# ML estimates for possibly hypothetical materials (not calculations)

[ML-HSE06] La2Zr2O7 [Fd-3m] (remark: without LO-TO splitting): highest zone-center phonon = 746 cm-1
[ML-r²SCAN] orthorhombic CuCe2TlS4 [Cmcm] (remark: without LO-TO splitting): highest zone-center phonon = 310 cm-1
[ML-r2SCAN+rVV10] rhombohedral LuN3O9 [R-3] (remark: without LO-TO splitting): highest zone-center phonon = 1518 cm-1
[ML-r2SCAN+rVV10] hexagonal Al4Ca3Sr3P8 [P-6m2] (remark: without LO-TO splitting): highest zone-center phonon = 461 cm-1
[ML-r²SCAN] orthorhombic NbCaNaO4 [Cmcm] (remark: without LO-TO splitting): highest zone-center phonon = 886 cm-1
[ML-r²SCAN] rhombohedral IrCsF6 [R-3] (remark: without LO-TO splitting): highest zone-center phonon = 650 cm-1
[ML-r²SCAN] tetragonal NaCuSO4F [I4/mmm] (remark: without LO-TO splitting): highest zone-center phonon = 1206 cm-1
[ML-r2SCAN+U] monoclinic MoZnCuO5 [C2/m] (remark: without LO-TO splitting): highest zone-center phonon = 949 cm-1